{"formula": "SmPdTl", "sg": "P-62m", "xc": "ML-r²SCAN", "interband ε_2 averaged over 800–2500 nm": 29}